This document contains no calculations or measurements, only machine-learned estimates of what each named method would give. Some random noise has been added.

In the case of Bi on a host lattice site sitting between the K (bcc) film and the Si(111) surface (remark: an idealized interface), the interfacial dopant segregation energy from estimated r2SCAN is -2.3 eV.
With estimated r2SCAN, the best-site segregation energy (interface minus semiconductor interior) for Te occupying one Si site at the buried interface of Hf5Ge3-covered Si(111) (remark: an idealized interface) is -1.9 eV.
In the estimated r2SCAN description of the ErS/Si(111) interface with an extra Al atom between lattice sites (remark: an idealized interface), the segregation energy (negative when the best interface site is more stable than a site inside the semiconductor) is about -2.3 eV.
Estimated segregation energy (minimum dopant energy over interface sites minus its energy within the semiconductor) for the ZrGe (FeB type)/Ge(001) heterointerface hosting N at a site normally held by Ge (remark: an idealized interface) (estimated r2SCAN): about -3.6 eV.
Estimated r2SCAN puts the segregation energy (final minus initial energy as the dopant leaves the semiconductor interior for the best interface site) for the vanadium interstitial at the amorphous TaYO4/Si(001) interface (remark: an idealized interface; a learned potential made the glass) at 0.41 eV.
